Neural-network predictions for real and hypothetical materials (not calculations)

Task: estimate the ML-HSE06 with spin-orbit coupling where it matters, over all directions result for trigonal HgGa2Ge6Se2 (P-3m1, no. 164).
Answer: electron effective mass 0.116 m_e

Task: estimate the ML-r²SCAN result for monoclinic Tl2Ag2US4 (C2/m, no. 12).
Answer: electron effective mass 3.4 m_e